Output of a DFT surrogate (not first-principles results):

Calculations on a (210) slab of Ti<sub>4</sub>Fe (I4/m) with ML-r²SCAN yield a work function φ of 4.0 eV.